Compound; Space group; Method; Formation energy with spin-orbit coupling [eV/atom]
Ba2BiSb3PAu4; R3; ML-r2SCAN+rVV10; -0.54
K2ThS3; C2/m; ML-r2SCAN+rVV10; -2.00
Ta10Ga6Os; P-31m; ML-r2SCAN; -0.30
Sc2AuIn3; Cm; ML-r2SCAN; -0.52